Values estimated by a neural network for known or invented materials

| crystal | symmetry | method | electronic polarizability [Å³ per formula unit] |
|---|---|---|---|
| triclinic C12H14N10O | P-1, No. 2 | ML-HSE | 31.0 |